Surrogate-model predictions

compound	method	remark	result
CoSn(0001) on a ZnTiO3(0001) substrate	ML-estimated r²SCAN+rVV10	this method failed a lab check: work of separation	separation work 1.24 J m⁻²
Nb5B6(010) on a TiSi2(001) (Cmcm) substrate	ML-estimated r²SCAN+rVV10	-	separation work 4.04 J m⁻²
CoAl(100) on a CoGe(001) substrate	ML-estimated r²SCAN+rVV10	-	separation work 5.09 J m⁻²
cubic La(111) on a ScPd3(111) substrate	ML-estimated r²SCAN+rVV10	-	separation work 2.95 J m⁻²
MoSi2(110) on a Ti4O5(101) substrate	ML-estimated r²SCAN+rVV10	-	separation work 3.35 J m⁻²
P-6m2 WC(11-20) on I-42d AgAlS2(103)	ML-estimated r²SCAN+rVV10	this method failed a lab check: work of separation	separation work 2.48 J m⁻²
Ti(10-11) on a ZrGe(010) substrate	ML-estimated r²SCAN+rVV10	-	separation work 3.61 J m⁻²
Fe2O3(01-12) on a B6O(01-12) substrate	ML-estimated r²SCAN+rVV10	-	separation work 2.83 J m⁻²
Cu(111) on a tetragonal ZrO2(001) substrate	ML-estimated r²SCAN+rVV10	this method failed a lab check: work of separation	separation work 0.89 J m⁻²
Pm-3m ScRh3(100) on Pnma Sb2S3(101)	ML-estimated r²SCAN+rVV10	this method failed a lab check: work of separation	separation work 2.52 J m⁻²
TiGe2(010) on a Cu2SnTe3(101) substrate	ML-estimated r²SCAN+rVV10	-	separation work 1.04 J m⁻²
Pt5Se4(001) on a KLaTe2(10-14) substrate	ML-estimated r²SCAN+rVV10	this method failed a lab check: work of separation	separation work 0.84 J m⁻²
ZnCr2O4(110) on a NdPdBi(110) substrate	ML-estimated r²SCAN+rVV10	-	separation work 2.04 J m⁻²
MgCu2(100) on an Al(110) substrate	ML-estimated r²SCAN+rVV10	-	separation work 2.78 J m⁻²
PdCoO2(0001) on a MgTe(11-20) substrate	ML-estimated r²SCAN+rVV10	this method failed a lab check: work of separation	separation work 2.1 J m⁻²
Ir(111) in contact with VB(111) (CrB type)	ML-estimated r²SCAN+rVV10	this method has passed no lab check, and failed one on pairs that react	ideal work of separation (W_sep) 5.08 J m⁻²